Surrogate-model predictions

{"formula": "P63/m Nb3Se4(10-10) on Pnma Sr3SiO(100)", "xc": "estimated r2SCAN+rVV10", "remark": "this method failed a lab check: work of separation", "interface separation energy [J m⁻²]": 1.19}
{"formula": "Cr(110)/Ni2B(101) interface", "xc": "estimated r2SCAN+rVV10", "remark": "this method has passed no lab check, and failed one on pairs that react", "work of interfacial separation per unit area [J m⁻²]": 4.58}